Estimates, from a fitted model

# ML-estimated Vickers hardness H_V [HV]; ML-estimated highest phonon frequency [cm-1]
Na2AlRh 180, 354
Mn(FeN)2 741, 685
Be₃In₂Si₆O₁₈ 1100, 1191
NiC2 1900, 1065
Ti0.69V0.31O 1000, 575
aluminum monotelluride (AlTe) 73, 408
Al₆As 350, 372
Hf₀.₂₈Al₀.₇₂O 1500, 717